Approximate values from a learned model for known or invented materials (not calculations).

When ScSrN3 in P1 is calculated with ML-r2SCAN (remark: without LO-TO splitting), the highest Γ-point phonon frequency is 1517 cm⁻¹. We ran ML-r2SCAN+U on WFeCdCaO6 in P1 (remark: without LO-TO splitting) and found that its highest Γ-point phonon frequency is 825 cm⁻¹. When Mg2CaAs2 in I4/mmm is calculated with ML-r2SCAN (remark: without LO-TO splitting), the highest Γ-point phonon frequency is 310 cm⁻¹. We ran ML-r2SCAN on MoCsRbO4 in Cc (remark: without LO-TO splitting) and found that its highest Γ-point phonon frequency is 907 cm⁻¹. When SnNiLu4O10 in R3 is calculated with ML-r2SCAN+U (remark: without LO-TO splitting), the highest Γ-point phonon frequency is 673 cm⁻¹. We ran ML-r2SCAN0 on Sc3Y3B8SO20 in P-1 (remark: without LO-TO splitting) and found that its highest Γ-point phonon frequency is 1423 cm⁻¹. We ran ML-r2SCAN+U on Mn2CoSr4O9 in P1 (remark: without LO-TO splitting) and found that its highest Γ-point phonon frequency is 697 cm⁻¹. When NiNH2F in P3m1 is calculated with ML-r2SCAN (remark: without LO-TO splitting), the highest Γ-point phonon frequency is 3430 cm⁻¹. When SnPtO4 in C2/m is calculated with ML-r2SCAN+rVV10 (remark: without LO-TO splitting), the highest Γ-point phonon frequency is 637 cm⁻¹. When ordered ScGa0.5Al0.5O3 in Cc is calculated with ML-r2SCAN (remark: without LO-TO splitting), the highest Γ-point phonon frequency is 733 cm⁻¹. When ScSiBi4 in Pn-3 is calculated with ML-r2SCAN+rVV10 (remark: without LO-TO splitting), the highest Γ-point phonon frequency is 277 cm⁻¹. When In2Ba4As7P3O22 in Cmc21 is calculated with ML-r2SCAN (remark: without LO-TO splitting), the highest Γ-point phonon frequency is 1135 cm⁻¹. When Mn2BaO4 in P21/m is calculated with ML-r2SCAN+U (remark: without LO-TO splitting), the highest Γ-point phonon frequency is 615 cm⁻¹. We ran ML-r2SCAN on Zn2Na2Ge2O7 in Ama2 (remark: without LO-TO splitting) and found that its highest Γ-point phonon frequency is 834 cm⁻¹. When AlCu2O4 in C2/c is calculated with ML-r2SCAN (remark: without LO-TO splitting), the highest Γ-point phonon frequency is 724 cm⁻¹. We ran ML-r2SCAN+rVV10 on Ge2V3S6 in R-3 (remark: without LO-TO splitting) and found that its highest Γ-point phonon frequency is 379 cm⁻¹. We ran ML-r2SCAN+U on Ca3Fe2Mo2O12 in P1 (remark: without LO-TO splitting) and found that its highest Γ-point phonon frequency is 855 cm⁻¹. When CuAl2BPo4 in P-1 is calculated with ML-r2SCAN (remark: without LO-TO splitting), the highest Γ-point phonon frequency is 703 cm⁻¹. When MnRuGe in P-62m is calculated with ML-r2SCAN (remark: without LO-TO splitting), the highest Γ-point phonon frequency is 289 cm⁻¹. We ran ML-r2SCAN+rVV10 on AgAl4GeBSe4S6 in P-1 (remark: without LO-TO splitting) and found that its highest Γ-point phonon frequency is 710 cm⁻¹. When Sn4Co3Fe9Zr8 in P31m is calculated with ML-r2SCAN (remark: without LO-TO splitting), the highest Γ-point phonon frequency is 272 cm⁻¹. When MgAg2CaF8 in P-1 is calculated with ML-r2SCAN (remark: without LO-TO splitting), the highest Γ-point phonon frequency is 494 cm⁻¹. When Ir4Cu6Ga6Zn5 in Pmmn is calculated with ML-r2SCAN (remark: without LO-TO splitting), the highest Γ-point phonon frequency is 266 cm⁻¹. When Ba3RhAs3 in Cmce is calculated with ML-r2SCAN (remark: without LO-TO splitting), the highest Γ-point phonon frequency is 229 cm⁻¹. We ran ML-r2SCAN on Pd5Y3 in Fdd2 (remark: without LO-TO splitting) and found that its highest Γ-point phonon frequency is 189 cm⁻¹. We ran ML-r2SCAN on ZrLuO3F in Pc (remark: without LO-TO splitting) and found that its highest Γ-point phonon frequency is 718 cm⁻¹. When HgInPSe in R3m is calculated with ML-r2SCAN+rVV10 (remark: without LO-TO splitting), the highest Γ-point phonon frequency is 306 cm⁻¹. When Rb2Zn2Cd2Si3O11 in Imma is calculated with ML-r2SCAN (remark: without LO-TO splitting), the highest Γ-point phonon frequency is 1041 cm⁻¹. We ran ML-r2SCAN+U+rVV10 on Fr2WBr6 in Fm-3m (remark: without LO-TO splitting) and found that its highest Γ-point phonon frequency is 214 cm⁻¹. We ran ML-r2SCAN on LiCaN in Pmma (remark: without LO-TO splitting) and found that its highest Γ-point phonon frequency is 604 cm⁻¹. We ran ML-r2SCAN on PtRb4Si2O7 in P-1 (remark: without LO-TO splitting) and found that its highest Γ-point phonon frequency is 1049 cm⁻¹. When Dy4Si2O7S3 in I41/amd is calculated with ML-r2SCAN (remark: without LO-TO splitting), the highest Γ-point phonon frequency is 1031 cm⁻¹.